Values estimated by a neural network for real and hypothetical materials (not first-principles results).

When ZrTaPd2Pt2 [Pc] is calculated with ML-r2SCAN, from the Fermi surface, the average unscreened plasma frequency is 3.76 eV.